Surrogate-model predictions for possibly hypothetical materials (not calculations):

## MoO2Br2 in Cmcm
ML-r²SCAN+rVV10 results
vibrational free energy at 50 K: 51 meV atom⁻¹